SrZn5 (space group P6/mmm)
functional: ML-r²SCAN
estimated E_gap: 0.00 eV

Sr3Ag11 (space group Immm)
functional: ML-r2SCAN+rVV10
estimated E_gap: 0.00 eV

GeAs2Se3 (space group P41212)
functional: ML-r²SCAN
estimated E_gap: 1.35 eV

Ag3TeSe3Cl (space group R3m)
functional: ML-r2SCAN+rVV10
estimated E_gap: 1.11 eV

Sr4Ca2Pd3Pt3N6 (space group P4/mmm)
functional: ML-r²SCAN
estimated E_gap: 0.00 eV

Cu[Ga(OH)4]Cl (space group P4/n)
functional: ML-r²SCAN
estimated E_gap: 1.64 eV

MnH2Se2O8 (space group P21/c)
functional: ML-r2SCAN+U
estimated E_gap: 2.90 eV

NaBa2ReN4 (space group P21/m)
functional: ML-r²SCAN
estimated E_gap: 2.31 eV

Ba2Pd4In3 (space group Cmce)
functional: ML-r²SCAN
estimated E_gap: 0.00 eV

PdMo2Cr (space group F-43m)
functional: ML-r²SCAN
estimated E_gap: 0.00 eV

Ba2Te2WSO12 (space group P-4m2)
functional: ML-r2SCANh
estimated E_gap: 4.46 eV

AlCo4 (space group I4/m)
functional: ML-r²SCAN
estimated E_gap: 0.00 eV

Cu2NiSnSe2S2 (space group Pmn21)
functional: ML-r²SCAN
estimated E_gap: 0.04 eV

Ga2YPt (space group P4/mmm)
functional: ML-r2SCAN+rVV10
estimated E_gap: 0.00 eV

LiPtSb (space group Pmma)
functional: ML-r²SCAN
estimated E_gap: 0.00 eV

K2UB2O7 (space group P-4m2)
functional: ML-r2SCANh
estimated E_gap: 3.43 eV